| Crystal | Method | Unrelaxed W_sep [J m⁻²] |
|---|---|---|
| WSe2 monolayer supported on Sc(0001) | ML-r2SCAN+rVV10 | 1.8 |
| ZrSe3 monolayer supported on PtTe2 | ML-r2SCAN+rVV10 | 0.4 |
| phosphorene monolayer supported on Ir(111) | ML-r2SCAN+rVV10 | 3.4 |
| SnSe2 monolayer supported on Al(100) | ML-r2SCAN+rVV10 | 5.9 |
| monolayer PtSe2 on TiN(100) | ML-r2SCAN+rVV10 | 1.0 |
| monolayer InSe on VTe2 | ML-r2SCAN+rVV10 | 0.2 |
| PtTe2 monolayer supported on Sn(101) | ML-r2SCAN+rVV10 | 0.5 |
| PbI2 monolayer supported on PdTe2 | ML-r2SCAN+rVV10 | 0.2 |
| ZrS3 monolayer supported on AuIn2(111) | ML-r2SCAN+rVV10 | 0.4 |
| WSi2N4 monolayer supported on TaN(100) | ML-r2SCAN+rVV10 | 0.8 |
| monolayer MoS2 on Y(10-10) | ML-r2SCAN+rVV10 | 2.3 |
| ZrNCl monolayer supported on Ir(111) | ML-r2SCAN+rVV10 | 0.4 |
| SnSe2 monolayer supported on Mg(0001) | ML-r2SCAN+rVV10 | 6.5 |
| monolayer TiS3 on TaN(100) | ML-r2SCAN+rVV10 | 3.8 |
| MoSe2 monolayer supported on TaN(110) | ML-r2SCAN+rVV10 | 1.4 |
| WS2 monolayer supported on NiSi2(110) | ML-r2SCAN+rVV10 | 0.4 |
| monolayer α-In2Se3 (octahedral In down) on Ir(100) | ML-r2SCAN+rVV10 | 3.5 |
| MoSSe monolayer (S side down) supported on Al(100) | ML-r2SCAN+rVV10 | 0.5 |
| monolayer MoS2 on NiSi2(110) | ML-r2SCAN+rVV10 | 0.4 |
| WSi2N4 monolayer supported on MoSi2(110) | ML-r2SCAN+rVV10 | 0.4 |
| HfS2 monolayer supported on ZrSiSe | ML-r2SCAN+rVV10 | 0.3 |
| monolayer Bi2Se3 on Os(0001) | ML-r2SCAN+rVV10 | 2.6 |
| monolayer MoS2 on Hf(0001) | ML-r2SCAN+rVV10 | 3.2 |
| arsenene monolayer supported on Pb(111) | ML-r2SCAN+rVV10 | 0.4 |
| WSSe monolayer (S side down) supported on TiN(100) | ML-r2SCAN+rVV10 | 0.7 |
| PdS2 monolayer supported on NiAl(110) | ML-r2SCAN+rVV10 | 1.7 |
| SnS monolayer supported on Rh(110) | ML-r2SCAN+rVV10 | 3.7 |
| monolayer Sb2Te3 on HfTe2 | ML-r2SCAN+rVV10 | 0.2 |
| BiOBr monolayer supported on Ir(111) | ML-r2SCAN+rVV10 | 0.4 |
| α-In2Se3 monolayer (tetrahedral In down) supported on TiC(100) | ML-r2SCAN+rVV10 | 0.3 |
| WSi2N4 monolayer supported on NiAl(110) | ML-r2SCAN+rVV10 | 0.3 |
| MoTe2 monolayer supported on AuAl2(111) | ML-r2SCAN+rVV10 | 0.6 |